Estimates only: a machine-learned model predicted what each named method would give, and no value below is a calculation or measurement. Some random noise has been added.

What does surrogate HSE06 give for the incremental binding energy (separate cluster and interstitial minus the combined complex, all neutral) of the defect in germanium made by adding an extra Cu atom between lattice sites to a dopant-vacancy complex of composition Mg4V? about 2.0 eV.
Method: surrogate HSE06; property: binding energy (neutral pair relative to its separate neutral parts, positive if bound); structure: the C interstitial paired with Ru on the Ge sublattice at nearest-neighbour distance in SiGe (F-43m); value: 1.82 eV.
For reference, the surrogate HSE06 pair binding strength (energy by which the neutral pair lies below its separate neutral constituents) for a defect pair in polar orthorhombic HfO2 with one Bi atom in place of a host Hf atom next to Br on the O sublattice is 1.42 eV.
The surrogate HSE06 value of the defect-pair binding energy (all species neutral, positive for attraction) for W at an interstitial site and Si at a site normally held by S side by side in bulk 2H-MoS2 is about 2.4 eV.
The table lists the surrogate HSE06 binding energy (energy released when two neutral defects form a neutral pair) for the 1NN complex of a single Be atom replacing Ge with the Pd_Ge substitutional defect in SiGe, ordered as zinc blende (the real alloy is random) as 0.4 eV.
The table lists the surrogate HSE06 binding energy (separated minus paired, all defects neutral) for the Li interstitial directly beside Mn at a site normally held by Ge in germanium as 1.5 eV.
In the surrogate r2SCAN+rVV10 description of W(110) on cubic perovskite-type SrMoO3(110) with S at 9.0 atoms per nm² where the two meet (remark: this method has passed no lab check, and failed one on pairs that react), the impurity-modified work of separation is 0.8 J/m2.
The relaxed separation work obtained with surrogate r2SCAN for the Ta(110)/rhombohedral trifluoride-type AlF3(10-10) stack with 0.88 ML of B between the layers (remark: not checked against measurements) is 0.5 J/m2.
